Estimates for ideal, clean interfaces

Calculations on Pnma NiSi(111) on C2/m Ni3Sn4(001) with ML-predicted r2SCAN+rVV10 yield a work of separation of 2.77 J/m^2. With ML-predicted r2SCAN+rVV10, we obtain for Fd-3m ZrW2(100) on Ibam Ti6Ge5(010) a work of separation of 4 J/m^2. With ML-predicted r2SCAN+rVV10, we obtain for Zr(0001) on LiTaO3(11−20) (lithium niobate structure) (remark: this method failed a lab check: a work of adhesion's change between two substrates) a work of separation of 2.52 J/m^2. Calculations on Pd(001) on PbF2(110) (fluorite structure) with ML-predicted r2SCAN+rVV10 (remark: this method failed a lab check: a work of adhesion's change between two substrates) yield a work of separation of 0.78 J/m^2. Calculations on NdGa2(10-12) [P6/mmm] grown on NaCl(100) [Fm-3m] with ML-predicted r2SCAN+rVV10 (remark: this method failed a lab check: work of separation) yield a work of separation of 0.53 J/m^2. Calculations on Si(110) [Fd-3m] grown on Bi2Al4O9(010) [Pbam] with ML-predicted r2SCAN+rVV10 yield a work of separation of 1.38 J/m^2. Calculations on Cu3Al(001) [Pmmn] grown on LaRh2(110) [Fd-3m] with ML-predicted r2SCAN+rVV10 yield a work of separation of 3.03 J/m^2. Calculations on GeSe(100) [Pnma] grown on NaCl(100) [Fm-3m] with ML-predicted r2SCAN+rVV10 yield a work of separation of 0.24 J/m^2. Calculations on LaGaO3(100) [Pnma] grown on BeTe(100) [F-43m] with ML-predicted r2SCAN+rVV10 yield a work of separation of 1.51 J/m^2. Calculations on W2C(101) [Pbcn] grown on PdSe(100) [P4_2/mbc] with ML-predicted r2SCAN+rVV10 (remark: this method failed a lab check: work of separation) yield a work of separation of 3.48 J/m^2. Calculations on ZrTe2(0001) [P-3m1] grown on NiSi2(110) [Fm-3m] with ML-predicted r2SCAN+rVV10 yield a work of separation of 0.39 J/m^2. Calculations on In(101) [I4/mmm] grown on WB2(10-12) [P6_3/mmc] with ML-predicted r2SCAN+rVV10 yield a work of separation of 2.07 J/m^2. Calculations on LaCuO3(10-14) [R-3c] grown on RhSi(110) [P2_13] with ML-predicted r2SCAN+rVV10 yield a work of separation of 3.01 J/m^2. Calculations on Mo3Si(100) [Pm-3n] grown on BiVO4(010) [C2/c] with ML-predicted r2SCAN+rVV10 (remark: this method failed a lab check: work of separation) yield a work of separation of 1.92 J/m^2. With ML-predicted r2SCAN+rVV10, we obtain for Fd-3m Si(100) on Pnma BaCO3(101) a work of separation of 0.9 J/m^2. Calculations on YPd3(100) [Pm-3m] grown on LaBi(100) [Fm-3m] with ML-predicted r2SCAN+rVV10 yield a work of separation of 2.12 J/m^2.